Surrogate-model predictions

Compound	Space group	Case	Theory	Remark	Result
wurtzite GaN	P63mc	Cd on Ga's site next to P on Ga's site	surrogate HSE06	-	binding energy (positive if they attract) (Fermi level at the conduction band's bottom) 0.81 eV
bixbyite In2O3	-	substitutional Ti on the In sublattice beside Ag at an In site	ML-predicted HSE06	-	binding energy in the neutral charge state 2.09 eV
4H-SiC	P63mc	complex of the O_C substitutional defect and an interstitial Li atom at nearest-neighbour separation	estimated HSE06	shallow levels aren't counted	ε(+3/+1) − E_V 1.11 eV
monoclinic HfO2	-	P on Hf's site next to a vacancy of O	estimated HSE06	shallow levels aren't counted	thermodynamic +3/+1 level above the valence band 3.41 eV